Estimated by a model fitted to DFT

With surrogate r²SCAN+rVV10, we obtain for the monoclinic Ni$_3$Sn$_4$(001)/TiSi$_2$(001) [Fddd] interface a work of separation of 2.55 J/m².

Calculations on P63/mmc Dy(0001) on Fd-3m Ti2C(100) with surrogate r²SCAN+rVV10 yield a work of separation of 2.71 J/m².

With surrogate r²SCAN+rVV10, we obtain for the rhombohedral perovskite LaCuO$_3$(10-14)/hexagonal TaB$_2$(10-11) interface a work of separation of 2.97 J/m².

With surrogate r²SCAN+rVV10, we obtain for the tetragonal TiAl$_3$(112)/M'-type GdTaO$_4$(001) interface (remark: this method failed a lab check: work of separation) a work of separation of 1.6 J/m².

With surrogate r²SCAN+rVV10, we obtain for Ca(001) deposited on Co-terminated CoSi(111) (remark: this method has passed no lab check, and failed one on pairs that react) a work of separation of 2.39 J/m².

With surrogate r²SCAN+rVV10, we obtain for the orthorhombic SnS(100)/orthorhombic RbO(011) interface a work of separation of 0.35 J/m².

Calculations on the monoclinic NbSe$_3$(001)/cubic ScS(100) interface with surrogate r²SCAN+rVV10 yield a work of separation of 1.08 J/m².

Calculations on the orthorhombic YSi(001)/cubic LuS(100) interface with surrogate r²SCAN+rVV10 yield a work of separation of 1.16 J/m².

With surrogate r²SCAN+rVV10, we obtain for the A15 Nb$_3$Te(100)/D0a Cu$_3$Al(001) interface a work of separation of 3.03 J/m².

Calculations on Cmcm ZrSi(111) on P-3m1 SrMg2As2(10-11) with surrogate r²SCAN+rVV10 (remark: this method failed a lab check: work of separation) yield a work of separation of 1.01 J/m².

Calculations on Fm-3m Ir(110) on Pnma Ni2Si(100) with surrogate r²SCAN+rVV10 yield a work of separation of 5.35 J/m².

Calculations on Pm-3m TiRe(111) on P-3m1 Ge2Sb2Te5(0001) with surrogate r²SCAN+rVV10 (remark: this method failed a lab check: work of separation) yield a work of separation of 2.71 J/m².

Calculations on the cubic ZrB$_{12}$(111)/TaN(10-10) [P-62m] interface with surrogate r²SCAN+rVV10 yield a work of separation of 5.08 J/m².

Calculations on R-3c NdAlO3(11-20) on F-43m YNiSb(110) with surrogate r²SCAN+rVV10 yield a work of separation of 1.43 J/m².

Calculations on Pm-3m VTc(100) on Fd-3m LaRu2(100) with surrogate r²SCAN+rVV10 yield a work of separation of 4.86 J/m².

With surrogate r²SCAN+rVV10, we obtain for F-43m InAs(100) on P4/nmm BiOF(001) a work of separation of 0.43 J/m².